Surrogate-model predictions

A substitutional scandium impurity at the hafnium site adjacent to a substitutional molybdenum impurity at the hafnium site in monoclinic hafnium oxide was studied in estimated HSE06 hybrid DFT, where its Eb (> 0 is attractive) for Mo_Hf^{2+} + Sc_Hf^{0} ⇌ (Mo_Hf–Sc_Hf)^{2+} equals 0.13 eV.